# Surrogate-model predictions

Crystal, Symmetry, Method, Estimated E_g (direct) [eV]
triclinic C13H18N8, "P-1, triclinic", ML-r2SCAN, 3.7